Estimates, from a fitted model

For each compound: ML-estimated dielectric constant ε_∞; ML-estimated Youngs modulus [GPa]; ML-estimated formation enthalpy [eV/atom]; ML-estimated volume per atom [Å³]; ML-estimated thermal conductivity κ [W/(m K)]
Cd2.85Be0.15As2 = 15, 53, -0.13, 24.6, 1.37
Tl2CdTe4 = 13, 29.7, -0.27, 33.6, 0.52
Cd0.84Zn0.16O (Fm-3m) = 5.2, 135, -1.39, 12.52, 4.19
SrFe2Se4 (I4/m) = 8, 37.2, -0.90, 23.9, 2.07
HLa(CN2)2 = 4.1, 76, -0.61, 12.20, 3.80
RuS0.384O1.536 = 10, 282, -1.16, 10.88, 11.4
Eu6MnNb2Pb3O18 = 5.5, 144, -2.81, 13.99, 1.74
Ca2Ag3F7 = 2.5, 57, -2.66, 14.41, 1.40
PbCu3Ti4O12 = 6.9, 239, -2.36, 10.37, 2.97
Hf3I3LaN4 = 6.1, 76, -1.69, 21.8, 2.94
HfBi6C3O17 = 4.8, 82, -1.68, 13.91, 1.08
LuTmO3 = 3.8, 203, -3.91, 13.55, 3.63
BaZn5S6 = 5.2, 79, -1.26, 21.3, 1.39
Al0.64In0.026Ga0.23C0.104N = 4.3, 247, -1.21, 11.04, 6.9
SrMn2O3 (Immm) = 4.3, 141, -2.38, 13.07, 3.49
MnBi0.07Sb1.93Te4 = 30, 42.3, -0.24, 30.4, 1.15
Bi0.5La0.5Te0.43S0.56Se0.01 = 14, 57, -1.42, 29.8, 1.57
Er4Ge3O12 = 3.3, 148, -3.08, 13.46, 4.13
V0.7275S2Pt0.2425 = 16, 73, -0.81, 17.49, 10.7
CoCl3 = 4.4, 35.1, -0.87, 21.5, 1.89
La3Zn2Si8Bi3O27 = 3.5, 125, -2.80, 13.21, 1.42
MgSnP2 = 7.9, 74, -0.42, 24.7, 7.8
Cs3SmRe3B3O18 = 3.3, 56, -2.26, 16.43, 1.43
Ru0.4Sb1.6O5 = 4.6, 217, -1.46, 11.82, 9.2